At the ML-r²SCAN level, CsSb(SeO4)F2 (Pna21) shows an estimated band gap of 4.5 eV. At the ML-revTPSS level, Nb4PdIn (Cmmm) shows an estimated band gap of 0.0 eV. At the ML-r2SCAN+rVV10 level, Ti7Te7PbF59 (P-1) shows an estimated band gap of 2.8 eV. According to ML-r²SCAN, Mg2IrO4 (P2/m) has an estimated band gap of 0.0 eV. At the ML-r²SCAN level, Pd2PoTe (P-6m2) shows an estimated band gap of 0.0 eV. At the ML-r²SCAN level, SrBiO3 (C2/m) shows an estimated band gap of 0.5 eV. At the ML-r²SCAN level, Re2Si7Sn4Ir2 (P2/c) shows an estimated band gap of 0.0 eV. At the ML-r²SCAN level, Y5In3S (P6_3/mcm) shows an estimated band gap of 0.0 eV.